Surrogate-model predictions for materials that may not exist (not first-principles results)

ML-r2SCAN meta-GGA predicts that the (10-11) surface of Dy4Zr3O12 (R-3) has a surface energy σ of 1.32 J/m2.